Surrogate-model predictions

Compound & Method & Remark & Result \\
\hline
P6/mmm AlB2(10-12) on P-62m Pd2Ge(10-10) & surrogate r2SCAN+rVV10 & - & work of separation per unit area 2.95 J/m^2 \\
Ni (100) covered by Mo2C (111) & surrogate r2SCAN+rVV10 & - & work of separation per unit area 4.31 J/m^2 \\
Mo2B (211) covered by BaNb7O9 (001) & surrogate r2SCAN+rVV10 & - & work of separation per unit area 1.85 J/m^2 \\
NiPS3 (001) covered by CuInO2 (01-12) & surrogate r2SCAN+rVV10 & - & work of separation per unit area 0.48 J/m^2 \\
Ag (100) covered by LuS (100) & surrogate r2SCAN+rVV10 & - & work of separation per unit area 1.48 J/m^2 \\
SrTa2O6 (100) covered by KNbO3 (010) & surrogate r2SCAN+rVV10 & - & work of separation per unit area 2.26 J/m^2 \\
rhombohedral InSe (0001) covered by MoGe2 (001) & surrogate r2SCAN+rVV10 & this method failed a lab check: work of separation & work of separation per unit area 0.69 J/m^2 \\
Co(0001) on PbWO4(001) (scheelite structure) & surrogate r2SCAN+rVV10 & this method failed a lab check: a work of adhesion's change between two substrates & interface separation energy 0.88 J/m^2 \\
La(001) on KCl(001) (rock salt structure) & surrogate r2SCAN+rVV10 & this method failed a lab check: a work of adhesion's change between two substrates & interface separation energy 0.37 J/m^2 \\
C2/c Cu6Sn5(001) on P63/mmc C(0001) & surrogate r2SCAN+rVV10 & - & work of separation per unit area 0.37 J/m^2 \\
ScVO4 (100) covered by CaSnF6 (01-12) & surrogate r2SCAN+rVV10 & - & work of separation per unit area 0.96 J/m^2 \\
Ge (100) covered by Ti2C (100) & surrogate r2SCAN+rVV10 & this method failed a lab check: work of separation & work of separation per unit area 2.67 J/m^2 \\
Mo3Ge (100) covered by Ti2GaN (0001) & surrogate r2SCAN+rVV10 & - & work of separation per unit area 4.9 J/m^2 \\
Pa-3 SrN2O6(100) on P42/nmc Zn3P2(001) & surrogate r2SCAN+rVV10 & - & work of separation per unit area 0.53 J/m^2 \\
BaAl2Te4 (100) covered by In (101) & surrogate r2SCAN+rVV10 & this method failed a lab check: work of separation & work of separation per unit area 0.26 J/m^2 \\
HfH2 (112) covered by TaAs (001) & surrogate r2SCAN+rVV10 & - & work of separation per unit area 3.03 J/m^2 \\
BaMoO4 (112) covered by Cd (0001) & surrogate r2SCAN+rVV10 & this method failed a lab check: work of separation & work of separation per unit area 0.43 J/m^2 \\
MgSe2 (100) covered by ZnSb2O6 (100) & surrogate r2SCAN+rVV10 & - & work of separation per unit area 1.26 J/m^2 \\
interface between Ir (001) and VB (111) (CrB structure) & surrogate r2SCAN+rVV10 & this method has passed no lab check, and failed one on pairs that react & interface separation energy 6.19 J/m^2 \\
ScPtSb (100) covered by ZnIn2Te4 (100) & surrogate r2SCAN+rVV10 & - & work of separation per unit area 1.11 J/m^2 \\
CaS (100) covered by monoclinic MoO2 (010) & surrogate r2SCAN+rVV10 & this method failed a lab check: work of separation & work of separation per unit area 0.59 J/m^2 \\
KAuO2 (010) covered by HfSiO4 (110) & surrogate r2SCAN+rVV10 & - & work of separation per unit area 0.32 J/m^2 \\
AgGaSe2 (110) covered by Zr5Ge3 (10-10) & surrogate r2SCAN+rVV10 & this method failed a lab check: work of separation & work of separation per unit area 2.54 J/m^2 \\
TiS3 (10-1) covered by PbTe (110) & surrogate r2SCAN+rVV10 & - & work of separation per unit area 0.4 J/m^2 \\
Ag (111) covered by Nb5Si3 (110) & surrogate r2SCAN+rVV10 & - & work of separation per unit area 2.71 J/m^2 \\
Ba2ZrO4 (110) covered by SbI3 (01-12) & surrogate r2SCAN+rVV10 & - & work of separation per unit area 0.64 J/m^2 \\
PdCu3 (100) covered by NbP (001) & surrogate r2SCAN+rVV10 & - & work of separation per unit area 3.97 J/m^2 \\
Pbcn Mo2C(010) on P63/mmc Hf2S(0001) & surrogate r2SCAN+rVV10 & - & work of separation per unit area 4.97 J/m^2 \\
Fe2B (001) covered by LaMg (110) & surrogate r2SCAN+rVV10 & - & work of separation per unit area 2.82 J/m^2 \\
Rb2PtS2 (001) covered by PbTe (100) & surrogate r2SCAN+rVV10 & - & work of separation per unit area 0.34 J/m^2 \\
Ni3N (0001) covered by Ti3SiC2 (0001) & surrogate r2SCAN+rVV10 & - & work of separation per unit area 5.71 J/m^2 \\
Ho (10-11) covered by Al (100) & surrogate r2SCAN+rVV10 & - & work of separation per unit area 2.57 J/m^2 \\